Pm-3m SrTiO3(100) on I41/amd HfSiO4(101) was studied in ML-r²SCAN+rVV10 with HSE06 band edges, where its valence band offset (SrTiO3 relative to HfSiO4) equals 0.50 eV.

Within ML-r²SCAN+rVV10 with HSE06 band edges, the ZnAl2O4(111)/rhombohedral LaAlO3(0001) interface is found to have a valence band offset (ZnAl2O4 relative to LaAlO3) of 0.21 eV.

Within ML-r²SCAN+rVV10 with HSE06 band edges, the LiCl(100)/AuBr(001) interface is found to have a valence band offset (LiCl relative to AuBr) of -2.14 eV.

Within ML-r²SCAN+rVV10 with HSE06 band edges, the BaSiO3(001)/PbI2(0001) [4H polytype] interface is found to have a valence band offset (BaSiO3 relative to PbI2) of -0.01 eV.

Within ML-r²SCAN+rVV10 with HSE06 band edges, the SnSe(010) [Cmcm]/MgO(100) interface is found to have a valence band offset (SnSe relative to MgO) of 2.08 eV.

Within ML-r²SCAN+rVV10 with HSE06 band edges, the BiFeO3(11-20)/Li2O(111) interface is found to have a valence band offset (BiFeO3 relative to Li2O) of -0.25 eV.

the ZnGa2O4(110)/Ge(100) interface was studied in ML-r²SCAN+rVV10 with HSE06 band edges, where its valence band offset (ZnGa2O4 relative to Ge) equals -3.64 eV.

Within ML-r²SCAN+rVV10 with HSE06 band edges, the cubic SrZrO3(110)/Ca4P2O(001) interface is found to have a valence band offset (SrZrO3 relative to Ca4P2O) of -3.14 eV.

Within ML-r²SCAN+rVV10 with HSE06 band edges, P31c Ge3N4(10-10) on P4/n SrBr2(001) is found to have a valence band offset (Ge3N4 relative to SrBr2) of 0.77 eV.

Within ML-r²SCAN+rVV10 with HSE06 band edges, the TiNb3O6(10-11)/RbH(110) interface is found to have a valence band offset (TiNb3O6 relative to RbH) of 1.10 eV.

the cubic CdS(110)/Bi2O2Se(103) interface was studied in ML-r²SCAN+rVV10 with HSE06 band edges, where its valence band offset (CdS relative to Bi2O2Se) equals -0.45 eV.

Within ML-r²SCAN+rVV10 with HSE06 band edges, the Nb2O5(100)/Sb2Te2Se(0001) interface is found to have a valence band offset (Nb2O5 relative to Sb2Te2Se) of -3.69 eV.

Within ML-r²SCAN+rVV10 with HSE06 band edges, the Si3Ge(210) [diamond structure (310)]/cubic HfO2(111) interface is found to have a valence band offset (Si3Ge relative to HfO2) of 3.75 eV.

Within ML-r²SCAN+rVV10 with HSE06 band edges, the LaBO3(101)/PtGeSe(010) interface is found to have a valence band offset (LaBO3 relative to PtGeSe) of -1.24 eV.

Within ML-r²SCAN+rVV10 with HSE06 band edges, the InGaN2(010) [wurtzite (10-10)]/Ba2HfS4(001) interface is found to have a valence band offset (InGaN2 relative to Ba2HfS4) of 0.42 eV.

the BaSiO3(001)/MgF2(100) interface was studied in ML-r²SCAN+rVV10 with HSE06 band edges, where its valence band offset (BaSiO3 relative to MgF2) equals 2.83 eV.

Within ML-r²SCAN+rVV10 with HSE06 band edges, the BaF2(111)/RbHoS2(11-20) interface, lattice match 2 (remark: 4f levels left out) is found to have a valence band offset (BaF2 relative to RbHoS2) of -4.46 eV.

P-3m1 CaO2H2(0001) on Cmc21 Mg2PN3(100) was studied in ML-r²SCAN+rVV10 with HSE06 band edges, where its valence band offset (CaO2H2 relative to Mg2PN3) equals -3.07 eV.

Within ML-r²SCAN+rVV10 with HSE06 band edges, the CdGeAs2(100)/MgF2(100) interface is found to have a valence band offset (CdGeAs2 relative to MgF2) of 6.45 eV.

Within ML-r²SCAN+rVV10 with HSE06 band edges, the TeO3(12-32)/Ba2PbO4(001) interface is found to have a valence band offset (TeO3 relative to Ba2PbO4) of -1.83 eV.

Within ML-r²SCAN+rVV10 with HSE06 band edges, the InGaP2(100) [zincblende (110)]/RbYS2(10-14) interface is found to have a valence band offset (InGaP2 relative to RbYS2) of 1.19 eV.

Within ML-r²SCAN+rVV10 with HSE06 band edges, Fd-3m Mg2GeO4(110) on I4mm Pb2ZrTiO6(110) [perovskite (100)] is found to have a valence band offset (Mg2GeO4 relative to Pb2ZrTiO6) of -1.68 eV.

Within ML-r²SCAN+rVV10 with HSE06 band edges, the Li2Te(111)/GaSe(0001) [P6_3/mmc] interface is found to have a valence band offset (Li2Te relative to GaSe) of 0.92 eV.

Within ML-r²SCAN+rVV10 with HSE06 band edges, the CsN3(112)/SrNb2O6(010) interface is found to have a valence band offset (CsN3 relative to SrNb2O6) of 0.80 eV.

Within ML-r²SCAN+rVV10 with HSE06 band edges, the InGaP2(100) [zincblende (110)]/BiO2(11-1) interface is found to have a valence band offset (InGaP2 relative to BiO2) of 1.52 eV.

Within ML-r²SCAN+rVV10 with HSE06 band edges, the AlPO4(0001)/LaOS(110) interface is found to have a valence band offset (AlPO4 relative to LaOS) of -4.26 eV.

Within ML-r²SCAN+rVV10 with HSE06 band edges, P-3m1 MgBr2(0001) on R-3m RbNdS2(10-11) (remark: 4f levels left out) is found to have a valence band offset (MgBr2 relative to RbNdS2) of -2.78 eV.

Within ML-r²SCAN+rVV10 with HSE06 band edges, the AlF3(01-12)/BaWO4(001) interface is found to have a valence band offset (AlF3 relative to BaWO4) of -2.84 eV.

Within ML-r²SCAN+rVV10 with HSE06 band edges, the MgF2(101)/trigonal SiO2(10-10) interface is found to have a valence band offset (MgF2 relative to SiO2) of -1.14 eV.

Immm RbO(011) on P3121 Te(10-10) was studied in ML-r²SCAN+rVV10 with HSE06 band edges, where its valence band offset (RbO relative to Te) equals -0.42 eV.

the MgF2(110)/Si3Ge(112) [diamond structure (110)] interface was studied in ML-r²SCAN+rVV10 with HSE06 band edges, where its valence band offset (MgF2 relative to Si3Ge) equals -6.69 eV.

the MgF2(101)/CuInSe2(101) interface was studied in ML-r²SCAN+rVV10 with HSE06 band edges, where its valence band offset (MgF2 relative to CuInSe2) equals -5.40 eV.